Task: estimate the ML-r²SCAN result for amorphous Si75Zr15Al10 oxynitride with 35% N (remark: a learned potential made the glass).
Answer: static dielectric constant 8

Q: What does ML-r²SCAN give for amorphous SiAlBOx (Si:Al:B = 68:19:13) (remark: a learned potential made the glass)?
A: The static dielectric constant is 4.2.